Formula & Symmetry & Method & Result \\
\hline
K2NaCa2TiSi7O19(OH) & P-1, no. 2 & ML-r²SCAN & effective mass of a hole (m*h) 17.5 m₀ \\
CsVSe2 & P-1 & ML-HSE06 with spin-orbit coupling where it matters, averaged at 300 K, over all directions & average effective mass of holes with the HSE06 hybrid functional 5.1 m₀ \\
La2CuSbS5 & Ima2, no. 46 & ML-r²SCAN & effective mass of a hole (m*h) 2.17 m₀ \\
RbCa2AlSe4 & I222, no. 23 & ML-r²SCAN+rVV10 & effective mass of a hole (m*h) 1.17 m₀ \\
Sr2Sn3S8 & C2/m, no. 12 & ML-r²SCAN+rVV10 & effective mass of a hole (m*h) 1.75 m₀ \\
Fr2SeS4 & C2/m, no. 12 & ML-r²SCAN+rVV10 & effective mass of a hole (m*h) 1.42 m₀ \\
LiAl2TeAs3 & P2_1/c, no. 14 & ML-r²SCAN & effective mass of a hole (m*h) 0.71 m₀ \\
LiSr2ScB4O10 & R3m & ML-r²SCAN & effective mass of a hole (m*h) 2.79 m₀ \\
SiRu2C8O9F14 & P2/m & ML-r²SCAN+rVV10, averaged at 300 K & average effective mass of holes 21.5 m₀ \\
GeSe3S & Pna21 & ML-r²SCAN+rVV10 & effective mass of a hole (m*h) 1.72 m₀ \\
SrMnGeO5 & Cmce, no. 64 & ML-r²SCAN+U & effective mass of a hole (m*h) 3.02 m₀ \\
Ag6PbC4I2O18 & P4, no. 75 & ML-r²SCAN+U & effective mass of a hole (m*h) 8.9 m₀ \\
RaCdF4 & Cmc2_1, no. 36 & ML-HSE & effective mass of a hole (m*h) 2.41 m₀ \\
BaSr3Ca3SnSb4 & P3m1 & ML-r²SCAN+rVV10 & effective mass of a hole (m*h) 0.66 m₀ \\
Cs2CuFeBr6 & I4/mmm, no. 139 & ML-r²SCAN+U+rVV10 & effective mass of a hole (m*h) 0.54 m₀ \\
Ag2MgSnSe4 & Pmn21 & ML-r²SCAN & effective mass of a hole (m*h) 0.83 m₀ \\
CoAt2 & Ibam, no. 72 & ML-r²SCAN+rVV10 & effective mass of a hole (m*h) 1.84 m₀ \\
NiTi13O28 & C2/m, no. 12 & ML-r²SCAN+U & effective mass of a hole (m*h) 2.97 m₀ \\
CsHPO3F & P-1, no. 2 & ML-r²SCAN & effective mass of a hole (m*h) 17.0 m₀ \\
Zn3SnSe2F6 & P-3m1, no. 164 & ML-r²SCAN & effective mass of a hole (m*h) 3.5 m₀ \\
PaZnI4Cl & Cmcm & ML-r²SCAN+rVV10 & effective mass of a hole (m*h) 9.7 m₀ \\
ordered Zn0.25Cd0.75Br2 & R-3m, no. 166 & ML-r²SCAN+rVV10 & effective mass of a hole (m*h) 1.97 m₀ \\
F7H5N & Pc & ML-r²SCAN+rVV10 & effective mass of a hole (m*h) 33 m₀ \\
Ca2TiNbO6 & P2_1/m, no. 11 & ML-r²SCAN+U & effective mass of a hole (m*h) 5.1 m₀ \\